Values estimated by a neural network for real and hypothetical materials (not calculations).

Task: estimate the ML-r2SCAN with HSE06 band edges result for V$_{3}$Pt deposited on AlN (10$\bar{1}$0) (remark: this method failed a lab check).
Answer: n-type barrier height 2.63 eV

Q: What does ML-r2SCAN with HSE06 band edges give for CoAl deposited on GaSb (110) (remark: this method failed a lab check)?
A: The n-type barrier height is 0.28 eV.

Task: estimate the ML-r2SCAN with HSE06 band edges result for Mo$_{8}$P$_{5}$ deposited on O-terminated diamond (110) (remark: this method failed a lab check).
Answer: n-type barrier height 3.44 eV

Task: estimate the ML-r2SCAN with HSE06 band edges result for ErZn$_{12}$ deposited on Si (100), with Hf segregation (remark: this method failed a lab check; 4f levels left out).
Answer: n-type barrier height 0.29 eV

Task: estimate the ML-r2SCAN with HSE06 band edges result for LaSe on GaAs(001) (remark: this method failed a lab check).
Answer: n-type barrier height 0.75 eV

Q: What does ML-r2SCAN with HSE06 band edges give for LaPt5 on O-terminated diamond(001) (remark: this method failed a lab check)?
A: The n-type barrier height is 3.66 eV.

Q: What does ML-r2SCAN with HSE06 band edges give for ZrIr$_{2}$ deposited on H-terminated diamond (111) (remark: this method failed a lab check)?
A: The n-type barrier height is 4.05 eV.

Q: What does ML-r2SCAN with HSE06 band edges give for HfW$_{2}$ deposited on SiGe (110) (remark: this method failed a lab check)?
A: The n-type barrier height is 0.53 eV.

Q: What does ML-r2SCAN with HSE06 band edges give for Au deposited on AlN (10$\bar{1}$0) (remark: this method failed a lab check)?
A: The n-type barrier height is 3.22 eV.

Task: estimate the ML-r2SCAN with HSE06 band edges result for Ta5Si3 on O-terminated diamond(111) (remark: this method failed a lab check).
Answer: n-type barrier height 3.29 eV

Q: What does ML-r2SCAN with HSE06 band edges give for Mg$_{3}$La deposited on Ga$_{2}$AsP (001) (remark: this method failed a lab check)?
A: The n-type barrier height is 0.76 eV.

Task: estimate the ML-r2SCAN with HSE06 band edges result for LuSi deposited on AlN (000$\bar{1}$) (remark: this method failed a lab check).
Answer: n-type barrier height 2.58 eV

Q: What does ML-r2SCAN with HSE06 band edges give for CuAl deposited on InGaAs$_{2}$ (110) (remark: this method failed a lab check)?
A: The n-type barrier height is -0.11 eV.

Q: What does ML-r2SCAN with HSE06 band edges give for ErGa3 on InGaP2(001) (remark: this method failed a lab check; 4f levels left out)?
A: The n-type barrier height is 0.59 eV.

Task: estimate the ML-r2SCAN with HSE06 band edges result for Cu$_{2}$As deposited on ZnO (0001) (remark: this method failed a lab check).
Answer: n-type barrier height -0.12 eV

Q: What does ML-r2SCAN with HSE06 band edges give for ZrGa$_{2}$ deposited on 3C-SiC (110) (remark: this method failed a lab check)?
A: The n-type barrier height is 0.61 eV.

Task: estimate the ML-r2SCAN with HSE06 band edges result for Ca$_{5}$Si$_{3}$ deposited on AlN (0001) (remark: this method failed a lab check).
Answer: n-type barrier height 2.05 eV

Q: What does ML-r2SCAN with HSE06 band edges give for Ni$_{2}$In$_{3}$ deposited on GaN (000$\bar{1}$) (remark: this method failed a lab check)?
A: The n-type barrier height is 1.66 eV.

Task: estimate the ML-r2SCAN with HSE06 band edges result for Zr$_{5}$Si$_{3}$ deposited on ZnO (10$\bar{1}$0) (remark: this method failed a lab check).
Answer: n-type barrier height -0.20 eV

Q: What does ML-r2SCAN with HSE06 band edges give for ZrCu$_{5}$ deposited on β-Ga$_{2}$O$_{3}$ (001) (remark: this method failed a lab check)?
A: The n-type barrier height is 0.08 eV.

Q: What does ML-r2SCAN with HSE06 band edges give for TiIr deposited on GaSb (100) (remark: this method failed a lab check)?
A: The n-type barrier height is 0.31 eV.

Task: estimate the ML-r2SCAN with HSE06 band edges result for IrSn on Ge(001) (remark: this method failed a lab check).
Answer: n-type barrier height 0.67 eV

Task: estimate the ML-r2SCAN with HSE06 band edges result for α-FeSi$_{2}$ deposited on Ge (100) (remark: this method failed a lab check).
Answer: n-type barrier height 0.65 eV

Q: What does ML-r2SCAN with HSE06 band edges give for LaPt5 on Si(111), with segregated P (remark: this method failed a lab check)?
A: The n-type barrier height is 0.57 eV.

Task: estimate the ML-r2SCAN with HSE06 band edges result for TaPt3 on Cd2SeTe(001) (remark: this method failed a lab check).
Answer: n-type barrier height 0.20 eV

Q: What does ML-r2SCAN with HSE06 band edges give for PtBi$_{2}$ deposited on c-BN (001) (remark: this method failed a lab check)?
A: The n-type barrier height is 2.95 eV.

Q: What does ML-r2SCAN with HSE06 band edges give for MoRh3 on GaP(110) (remark: this method failed a lab check)?
A: The n-type barrier height is 1.22 eV.

Task: estimate the ML-r2SCAN with HSE06 band edges result for Zr$_{3}$Ir deposited on 4H-SiC (0001) (remark: this method failed a lab check).
Answer: n-type barrier height 0.92 eV

Task: estimate the ML-r2SCAN with HSE06 band edges result for Ni5Ga3 on Ga2AsP(001) (remark: this method failed a lab check).
Answer: n-type barrier height 1.11 eV

Q: What does ML-r2SCAN with HSE06 band edges give for Nb$_{3}$Ga deposited on diamond (100) (remark: this method failed a lab check)?
A: The n-type barrier height is 3.89 eV.

Task: estimate the ML-r2SCAN with HSE06 band edges result for IrSi deposited on Ga$_{2}$AsSb (001) (remark: this method failed a lab check).
Answer: n-type barrier height 0.13 eV

Task: estimate the ML-r2SCAN with HSE06 band edges result for ZrCu$_{5}$ deposited on AlAs (001) (remark: this method failed a lab check).
Answer: n-type barrier height 0.72 eV